{"formula": "MgRh2Co", "sg": "Fm-3m", "xc": "ML-DFT-r2SCAN", "interband ε2 at 1 eV": 36.1}